Machine-learning estimates, not calculations

- ZnTe in F-43m, Sb migration by the interstitial mechanism, zinc-blende, charge -1: estimated DFT (r2SCAN) migration barrier 0.71 eV
- 3C-silicon carbide in F$\bar{4}$3m, V$_\text{Si}$-mediated Cd$_\text{Si}$ diffusion, -4 charge state: ML-predicted DFT (r2SCAN) migration barrier 3.89 eV
- anatase titanium dioxide in I4$_{1}$/amd, Ge hopping between interstitial positions, neutral: ML-DFT (r2SCAN) migration barrier 1.01 eV
- GeO2 in P3121, W migration by the interstitial mechanism, α-quartz, charge +1: estimated DFT (r2SCAN) migration barrier 1.21 eV